# Machine-learning estimates for possibly hypothetical materials (not calculations)

Task: estimate the ML-r²SCAN result for SnYZn4 in C2/m.
Answer: density of states at the Fermi level 0.305 per eV per atom

Task: estimate the ML-r2SCAN+rVV10 result for Tl3CeSb2S6 in C2/m.
Answer: estimated band gap with SOC 0.10 eV

Task: estimate the ML-r2SCAN+rVV10 result for C18H18N2 in P-1.
Answer: stiffness matrix element C12 8 GPa

Q: What does ML-r²SCAN give for Gd2Pt in Pnma?
A: The max. plasma freq. is 2.83 eV.